Machine-learning estimates, not calculations

In$_{2}$S$_{3}$(001) with a SrHg(100) overlayer
functional: ML-estimated r2SCAN+rVV10
remark: this method failed a lab check: work of separation
W$_{sep}$: 2.24 J/m2